Predictions of a model fitted to DFT for known or invented materials.

Q: What does ML-r2SCAN+rVV10 give for ZrSe2 monolayer supported on Cu(100)?
A: The unrelaxed work of separation W_sep is 1.08 J m⁻².

Q: What does ML-r2SCAN+rVV10 give for BiOBr monolayer supported on Tl(0001)?
A: The unrelaxed work of separation W_sep is 0.34 J m⁻².

Q: What does ML-r2SCAN+rVV10 give for WSe2 monolayer supported on Au(111)?
A: The unrelaxed work of separation W_sep is 0.62 J m⁻².

Task: estimate the ML-r2SCAN+rVV10 result for monolayer arsenene on Pb(111).
Answer: unrelaxed work of separation W_sep 0.41 J m⁻²